* Ti7Ta5C9 [Cm], (001) slab: ML-RPBE RPBE adsorption energy of H -1.19 eV
* CaTe [Fm-3m]: ML-r²SCAN static dielectric constant κ 11.3
* Ho3ScO6 [R-3]: ML-HSE06 high-frequency dielectric constant 3.62
* AlP/Al0.3125Ga0.6875As0.9375Sb0.0625 heterojunction, (001) orientation, at the in-plane lattice constant of GaAs: ML-HSE06 + spin-orbit coupling (remark: this method failed a lab check) CBM of Al0.3125Ga0.6875As0.9375Sb0.0625 relative to AlP 0.58 eV
* GaAs [P6_3mc], point defect Sn(As), under the most favorable growth conditions for the defect: ML-r²SCAN with HSE06 band edges (remark: further charges may be stable) E_form (E_F at midgap) 0.66 eV
* Ca18NiTi6Si2O36 [Fmmm]: ML-r²SCAN high-frequency dielectric constant 4.51
* cubic Ni3Si(110)/orthorhombic Sb2S3(100) interface: ML-r²SCAN+rVV10 with HSE06 band edges (remark: this method failed a lab check) n-type SBH 0.79 eV
* ordered Ge0.5Si0.5As [P2/m], (001) slab: ML-r²SCAN specific surface energy 0.05 J m⁻²
* PbMnO(ScO3) [Pnma]: ML-r²SCAN estimated band gap E_g 1.08 eV
* amorphous Al66Ta22Au12 oxide: ML-r²SCAN+rVV10 (remark: a learned potential made the glass) material density 5.41 g/cm³
* interface between Sc2O3 and GaN: ML-r²SCAN with hybrid band edges (remark: a learned potential made the glass; this method failed a lab check) CBO (Sc2O3 relative to GaN) 1.66 eV
* Au7Zn [I4/mmm], (112) slab: ML-RPBE RPBE adsorption energy of N 2.20 eV
* Li3SbSe3 [Pna2_1]: ML-r²SCAN+rVV10 estimated band gap E_g 2.22 eV
* Ca2Rh [Fm-3m]: ML-r²SCAN ω_p 3.84 eV
* ScRh on 3C-SiC(110): ML-r²SCAN γ_int 1.65 J m⁻²
* interface between Ti2N and AlAs(001): ML-r²SCAN γ_int 1.13 J m⁻²
* amorphous Nb68Al16Hf10La6 oxide: ML-r²SCAN+rVV10 (remark: a learned potential made the glass) material density 4.78 g/cm³
* film of orthorhombic Au2O3(100) on monoclinic La2SiO5(100): ML-r²SCAN+rVV10 with HSE06 band edges VBM of Au2O3 relative to La2SiO5 0.29 eV
* AgNbO3/Sr0.5Ba0.5TiO3 heterojunction, (001) orientation, at the in-plane lattice constant of SrTiO3: an ML model of a dielectric-dependent hybrid + spin-orbit coupling (remark: this method failed a lab check) VBM of AgNbO3 relative to Ba0.5Sr0.5TiO3 0.56 eV
* cubic RbAu(110) on cubic InSb(110), lattice match 2: ML-r²SCAN+rVV10 (remark: this method failed a lab check) W_sep 0.66 J m⁻²
* NaCu3Zr2O6 [C2/m], (100) slab: ML-r²SCAN valence band maximum below the vacuum level 4.77 eV
* InZrF5 [Cmce]: ML-r²SCAN K_0 45.4 GPa
* amorphous 73.4MgO-18.4Bi2O3-8.2Y2O3 (mol%): ML-r²SCAN+rVV10 (remark: a learned potential made the glass) energy of formation ΔE_f -2.48 eV per atom
* amorphous Zn64In30Al6 oxide: ML-r²SCAN+rVV10 (remark: a learned potential made the glass) energy of formation ΔE_f -1.73 eV per atom